{"compound": "Co2MnSi(111) [Fm-3m]/GaAs(110) [F-43m] junction", "method": "ML-r2SCAN+rVV10", "minimum distance across the interface d_min [Å]": 2.28}
{"compound": "monoclinic C5H6N4O3", "space_group": "No. 14", "method": "ML-r2SCAN+rVV10", "volumetric mass density [g cm⁻³]": 1.68}
{"compound": "tetragonal AgPbSeF", "space_group": "No. 129", "method": "ML-r2SCAN and HSE06", "ionic dielectric constant": 60}
{"compound": "Y6TeO5", "space_group": "C2/m", "method": "ML-DFT-r2SCAN", "position of the reflectivity dip [nm]": 451}
{"compound": "RbPdTeO6", "space_group": "P312", "method": "ML-DFT-r2SCAN", "bare conduction-electron plasma energy Ep [eV]": 0.93}
{"compound": "interface between Zn(0001) and calcite-type CaCO3(10−14)", "method": "ML-r2SCAN+rVV10", "remark": "this method failed a lab check", "contact angle θ [°]": 104}
{"compound": "cubic TaAg3Te4", "space_group": "No. 215", "system": "at a temperature of 300 K", "method": "ML-r2SCAN+rVV10", "percentage contribution of tunneling to thermal conductivity": 2.0}
{"compound": "monoclinic SrBa2Te4S2", "space_group": "No. 8", "method": "ML-r2SCAN with spin–orbit coupling", "r2SCAN band gap with spin-orbit coupling [eV]": 0.47}
{"compound": "monoclinic RbSb2", "space_group": "No. 12", "method": "ML-r2SCAN+rVV10", "estimated minimum direct band gap with spin-orbit coupling [eV]": 0.77}
{"compound": "tetragonal Pt3MnLa2Ge4", "space_group": "No. 115", "method": "ML-DFT-r2SCAN", "average speed of sound [km s⁻¹]": 2.41}
{"compound": "tetragonal Ag2SrS2", "space_group": "No. 139", "method": "ML-DFT-r2SCAN", "vibrational free energy at 600 K [meV per atom]": -216}
{"compound": "orthorhombic InNb4", "space_group": "No. 69", "method": "ML-DFT-r2SCAN", "absorption cross section per unit volume of a small sphere in water from 700 to 1350 nm [μm²/μm³]": 3.90}
{"compound": "FeGeS2", "space_group": "C222", "system": "at 300 K", "method": "ML-r2SCAN+rVV10", "percentage contribution of tunneling to thermal conductivity": 3.1}
{"compound": "orthorhombic BeSm2BaO5", "space_group": "No. 62", "method": "ML-DFT-r2SCAN", "vibrational free energy at 50 K [meV per atom]": 61.3}
{"compound": "Li2ThP2", "space_group": "P-3m1", "method": "ML-r2SCAN+rVV10", "vibrational free energy at 600 K [meV per atom]": -102}
{"compound": "rhombohedral RuZn3Al6", "space_group": "No. 166", "method": "ML-DFT-r2SCAN", "smallest principal value of unscreened ħω_p [eV]": 3.77}